Machine-learning estimates:

With ML-r2SCAN+rVV10, we obtain for Mg5 O4 S1 (space group P3m1) a hole mass of 2.50 m_e.
Calculations on Br1 Mo1 N7 Pb1 W1 (space group I4̄) with ML-DFT-r2SCAN yield a hole mass of 1.31 m_e.
With ML-DFT-r2SCAN, we obtain for F4 Na1 Sm1 (space group P1) a hole mass of 10.2 m_e.
With ML-r2SCAN+rVV10, we obtain for Al1 Ca1 Cl6 Na1 (space group P3̄1c) a hole mass of 5.9 m_e.
With ML-r2SCAN+rVV10, we obtain for Sr2MgCl6 (space group P21/c) a hole mass of 5.8 m_e.
With ML-DFT-r2SCAN, we obtain for Mg3 Na2 O10 Si3 (space group C2/c) a hole mass of 6.6 m_e.
With ML-r2SCAN+rVV10, we obtain for H3 K2 Sn1 (space group P1̄) a hole mass of 1.33 m_e.
Calculations on Co3GaO4 (space group C2/c) with ML-r2SCAN+U yield a hole mass of 3.4 m_e.
Calculations on C23H28NO3P (space group P1) with ML-r2SCAN+rVV10 yield a hole mass of 15.1 m_e.
With ML-DFT-r2SCAN, we obtain for ordered Cd₀.₀₆₂₅Zn₀.₉₃₇₅O (space group Cm) a hole mass of 2.14 m_e.
With ML-r2SCAN+rVV10, we obtain for CsMg4AsP2 (space group P4/mmm) a hole mass of 1.08 m_e.
Calculations on As1 Nb3 O24 P6 (space group R3) with ML-DFT-r2SCAN yield a hole mass of 8.6 m_e.
Calculations on C₉H₇NO₂ (space group P2₁) with ML-r2SCAN+rVV10 yield a hole mass of 7.0 m_e.
Calculations on F9 Ho2 Na2 Rb1 (space group Cmce) with ML-DFT-r2SCAN yield a hole mass of 12.6 m_e.
Calculations on Na2GeS3 (space group P21/c) with ML-DFT-r2SCAN yield a hole mass of 2.18 m_e.
Calculations on Mn1 O6 Ti1 V2 (space group P1) with ML-r2SCAN+U yield a hole mass of 6.5 m_e.
With ML-r2SCAN+rVV10, we obtain for C₆H₃F₂OTl (space group P2₁/c) a hole mass of 4.7 m_e.
Calculations on Cs1 H4 N1 O1 (space group P2₁/c) with ML-r2SCAN+rVV10 yield a hole mass of 10.9 m_e.
Calculations on Be1 Cs1 H4 Na1 (space group P2₁/m) with ML-DFT-r2SCAN yield a hole mass of 2.20 m_e.
With ML-r2SCAN+U, we obtain for NiTiSeO6 (space group P-31c) a hole mass of 4.1 m_e.
With ML-r2SCAN+U, we obtain for Cu1 Ga2 O6 Si1 (space group C2/c) a hole mass of 10.9 m_e.
With ML-r2SCAN+U, we obtain for Ag6 Be4 Ca3 Mn1 O17 (space group P2₁) a hole mass of 7.2 m_e.
Calculations on Rh1 S4 Sc1 Sr1 (space group P2₁/c) with ML-DFT-r2SCAN yield a hole mass of 1.09 m_e.
With ML-r2SCAN+rVV10, we obtain for C₁₂H₁₅N₇O₂ (space group P2₁/m) a hole mass of 7.0 m_e.